Estimated by a model fitted to DFT

1. CaF₂(110) covered by Pb₂O₃(100): ML-estimated r²SCAN+rVV10 interfacial work of separation 1.05 J m-2
2. NiSb(10-10) covered by PtIn₂(111): ML-estimated r²SCAN+rVV10 interfacial work of separation 1.49 J m-2
3. TiSe(10-10) covered by RuO₂(101): ML-estimated r²SCAN+rVV10 interfacial work of separation 2.18 J m-2
4. Na(110)/Ti-ended TiB₂(0001) interface: ML-estimated r²SCAN+rVV10 (remark: this method has passed no lab check, and failed one on pairs that react) interfacial work of separation 1.61 J m-2
5. R3m NiS(11-20) on P4/mmm NbIr(101): ML-estimated r²SCAN+rVV10 interfacial work of separation 3.05 J m-2
6. Si(110) covered by Na₃PaF₈(110): ML-estimated r²SCAN+rVV10 interfacial work of separation 0.78 J m-2
7. Pm-3m CuAu3(100) on I41/amd Mo2N(101): ML-estimated r²SCAN+rVV10 interfacial work of separation 4.01 J m-2
8. WB(112) covered by TaIr₃(100): ML-estimated r²SCAN+rVV10 interfacial work of separation 5.34 J m-2
9. Ca(111) on CaWO4(001) (scheelite structure): ML-estimated r²SCAN+rVV10 (remark: this method failed a lab check: a work of adhesion's change between two substrates) interfacial work of separation 1.27 J m-2
10. Mg(0001) covered by VB(001): ML-estimated r²SCAN+rVV10 interfacial work of separation 2.74 J m-2
11. Bi₂O₂S(011) covered by Al(100): ML-estimated r²SCAN+rVV10 (remark: this method failed a lab check: work of separation) interfacial work of separation 1.07 J m-2
12. P-4m2 AlInAs2(001) [zincblende (100)] on C2/m AlNbO4(001): ML-estimated r²SCAN+rVV10 interfacial work of separation 0.52 J m-2
13. Fm-3m Al(110) on Fm-3m LaSe(100): ML-estimated r²SCAN+rVV10 interfacial work of separation 1.07 J m-2
14. trigonal Si₃N₄(10-10) covered by Zr(10-11): ML-estimated r²SCAN+rVV10 (remark: this method failed a lab check: work of separation) interfacial work of separation 3.83 J m-2
15. Ta(110) covered by Be(10-10): ML-estimated r²SCAN+rVV10 interfacial work of separation 4.73 J m-2
16. Sc₂O₂S(0001) covered by MgH₂(110): ML-estimated r²SCAN+rVV10 interfacial work of separation 0.76 J m-2